Approximate values from a learned model for real and hypothetical materials (not simulated directly).

Calculations on Th3Mg2Rh3Al in Amm2 with ML-r²SCAN yield a density of 9.2 g/cm³.
With ML-r²SCAN, we obtain for the Mn-In-Ga compound Mn₃In₄Ga in P4mm, no. 99 a size of the spin polarisation at Fermi level of 0.5 %.
With ML-r²SCAN, we obtain for O8 Se3 Ti1 in Ia3̄, no. 206 (300 K) an isochoric heat capacity of 2.20 MJ/(m³ K).
With ML-r²SCAN, we obtain for MoGePt6 in P-1 a reflectance (633 nm) of 64.0 %.
Calculations on S3 Sb2 in P2₁/c, no. 14 (300 K) with ML-r²SCAN+rVV10 yield a lattice thermal diffusivity of 1.26 mm²/s.
With ML-r²SCAN, we obtain for the Pd-Ga-Al compound Pd₂Ga₄Al in Cmmm, no. 65 an interband ε2 (5 eV) of 6.48.
With ML-r²SCAN, we obtain for Al24 Ba9 In6 Mg9 Zr4 in R3̄m, no. 166 a hydrostatic bulk modulus of 53 GPa.
With ML-r²SCAN+U, we obtain for the magnesium strontium tungsten oxide MgSrW₂O₈ in P1, no. 1 (300 K) a median free path (heat carriers) of 13.8 nm.